Machine-learning estimates, not calculations

| Crystal | Theory | Remark | Work of separation [J/m²] |
|---|---|---|---|
| Pnma CaTiO3(010) on P4/nmm BiOF(001) | ML-estimated r2SCAN+rVV10 | - | 1.47 |
| Pd(111) on Ti-ended Ti2SC(0001) | ML-estimated r2SCAN+rVV10 | this method has passed no lab check, and failed one on pairs that react | 5.46 |
| tetragonal WSi2(101) covered by orthorhombic Nb2B3(010) | ML-estimated r2SCAN+rVV10 | - | 4.36 |
| tetragonal La2O2Te(103) covered by hexagonal TaB2(10-12) | ML-estimated r2SCAN+rVV10 | this method failed a lab check: work of separation | 1.64 |
| rhombohedral Ba3P2O8(0001) covered by cubic AlP(110) | ML-estimated r2SCAN+rVV10 | - | 0.39 |
| orthorhombic W2C(101) covered by cubic Mo3Si(111) | ML-estimated r2SCAN+rVV10 | - | 5.32 |
| I4/mcm Ta2B(101) on I-4 Zr3Te(100) | ML-estimated r2SCAN+rVV10 | - | 3.82 |
| TaN(10-10) (P-62m) covered by tetragonal HfH2(101) | ML-estimated r2SCAN+rVV10 | - | 3.55 |
| cubic YNiBi(110) covered by cubic ZrO2(110) | ML-estimated r2SCAN+rVV10 | - | 1.49 |
| hexagonal AuSn(10-11) covered by hexagonal WC(10-10) | ML-estimated r2SCAN+rVV10 | - | 2.18 |
| hexagonal Nb2AlC(0001) covered by cubic HoTl(100) | ML-estimated r2SCAN+rVV10 | - | 3.51 |
| orthorhombic ZnO2H2(101) covered by tetragonal HfO2(001) | ML-estimated r2SCAN+rVV10 | - | 0.98 |
| cubic Fe(110) covered by cubic YPd3(111) | ML-estimated r2SCAN+rVV10 | - | 3.37 |
| R-3m Bi3Se4(0001) on P-421c Pd4Se(001) | ML-estimated r2SCAN+rVV10 | - | 1.99 |
| Pnma Ni3B(010) on C2/c Pd5B2(201) | ML-estimated r2SCAN+rVV10 | - | 4.32 |
| hexagonal ScB2(10-11) covered by tetragonal Sn(100) | ML-estimated r2SCAN+rVV10 | - | 1.86 |
| tetragonal PaAs2(001) covered by tetragonal RuO2(100) | ML-estimated r2SCAN+rVV10 | - | 2.96 |
| monoclinic MgV2O6(001) covered by hexagonal BaAgSb(0001) | ML-estimated r2SCAN+rVV10 | - | 0.48 |
| tetragonal YPO4(110) covered by tetragonal ScPO4(110) | ML-estimated r2SCAN+rVV10 | - | 1.17 |
| monoclinic MoO2(100) covered by cubic NbRh3(111) | ML-estimated r2SCAN+rVV10 | - | 2.74 |
| orthorhombic NiGe(011) covered by trigonal HfTe2(0001) | ML-estimated r2SCAN+rVV10 | - | 0.54 |
| Cd(0001) on Sr-ended SrZrO3(101) | ML-estimated r2SCAN+rVV10 | this method failed a lab check: a work of adhesion's change between two substrates | 0.67 |
| HfO2(001) (Pbca) covered by cubic Ni3Si(100) | ML-estimated r2SCAN+rVV10 | this method failed a lab check: work of separation | 2.09 |
| R-3 Pd20Te7(01-12) on P4/mbm V3B2(110) | ML-estimated r2SCAN+rVV10 | - | 4.26 |